ML estimates:

BaGd2PtO5 (P4/mbm) by ML-r²SCAN → elastic constant (C66) 75.6 GPa
MnMgGe2O6 (P2_1/c) by ML-r²SCAN → elastic constant (C66) 60.0 GPa
Ge4CuAu (C2/m) by ML-r²SCAN → elastic constant (C66) 34.4 GPa
Rh3Ru6Co7Y4 (P2/m) by ML-r²SCAN → elastic constant (C66) 62.6 GPa
SrMg3Ga (P21/m) by ML-r²SCAN → elastic constant (C66) 28.6 GPa
Ti5Ga5Fe6Re4 (I4) by ML-r²SCAN → elastic constant (C66) 99.8 GPa
MnAgF4 (C2/c) by ML-r²SCAN+U → elastic constant (C66) 19.6 GPa
Ga3Al10Ba3SbO25 (I4mm) by ML-r²SCAN+U → elastic constant (C66) 74.6 GPa
Ni2PrSi2 (I4/mmm) by ML-r²SCAN → elastic constant (C66) 58.0 GPa
VCr2Ir3 (Cmmm) by ML-r²SCAN → elastic constant (C66) 191.7 GPa
AlCr4 (I4/m) by ML-r²SCAN → elastic constant (C66) 125.7 GPa
Ag2CaPdF6 (P21/c) by ML-r²SCAN → elastic constant (C66) 18.1 GPa
Co3Cr4P6O24 (P-1) by ML-r²SCAN+U → elastic constant (C66) 72.5 GPa
In4Rh (I4/m) by ML-r²SCAN → elastic constant (C66) 22.0 GPa
Al6Ni6Y (Immm) by ML-r²SCAN → elastic constant (C66) 70.5 GPa
BaMgP2O7 (P21/c) by ML-r²SCAN → elastic constant (C66) 36.1 GPa
La2Ti2Ag (P4/mbm) by ML-r²SCAN → elastic constant (C66) 22.7 GPa
Fe4NbAl5 (P4/mmm) by ML-r²SCAN → elastic constant (C66) 100.3 GPa
Hf3VRh12 (P4/mmm) by ML-r²SCAN → elastic constant (C66) 164.3 GPa
Ba2MnF7 (C2/m) by ML-r²SCAN+U → elastic constant (C66) 21.9 GPa
Cu4NbMgY3 (Imm2) by ML-r²SCAN → elastic constant (C66) 36.0 GPa
PbAgAsS3 (C2/c) by ML-r²SCAN → elastic constant (C66) 15.7 GPa
ClO2GaF4 (Cc) by ML-r²SCAN+rVV10 → elastic constant (C66) 18.6 GPa
WPt16Pd7Nb9 (I4/mmm) by ML-r²SCAN → elastic constant (C66) 133.6 GPa